## (100)-oriented HfAlC surface in P1, #1
ML-r²SCAN results
r²SCAN adsorption energy of OH: -2.2 eV

## LiYSb in P4/nmm, (111) surface
an ML model of the study of adsorption in HSE06+D4 (starting from r²SCAN's structures) results
HSE06-D4 E_ad of H: -0.8 eV

## (11-21)-oriented Mg2Ca surface in P-62m, #189
ML-RPBE results
RPBE-calculated hydrogen adsorption energy ΔE_H*: -0.5 eV

## Zn5CoMo6Rh9 in Fddd, (011) surface
ML-RPBE results
RPBE-calculated oxygen adsorption energy ΔE_O*: -0.9 eV

## (010)-oriented BaNa2SnS4 surface in I222, #23
ML-r²SCAN results
adsorption energy E_ads of H at the r2SCAN level: 1.0 eV

## (11-21)-oriented La3CeIn2Ga2Sn surface in P-62m, #189
ML-RPBE results
RPBE-calculated oxygen adsorption energy ΔE_O*: -2.5 eV

## Co3Zn2 in R-3m, (10-17) surface
ML-RPBE results
RPBE-calculated sulfur adsorption energy ΔE_S*: -1.6 eV

## Th2Hf17 in R-3m, (01-18) surface
an ML model of the study of adsorption in HSE06 (starting from r²SCAN+rVV10's structures) results
ΔE_ads(CO) at the HSE06 level: -3.7 eV